Machine-learning estimates, not calculations

ML-estimated r²SCAN+rVV10 run on cubic V3Ge(100) on a rhombohedral PtTe(0001) substrate finished: ideal work of separation (W_sep) = 2.12 J/m2
ML-estimated r²SCAN+rVV10 run on Pnma Cr3C(001) on P42/mnm MnO2(101) (remark: this method failed a lab check: work of separation) finished: ideal work of separation (W_sep) = 4.31 J/m2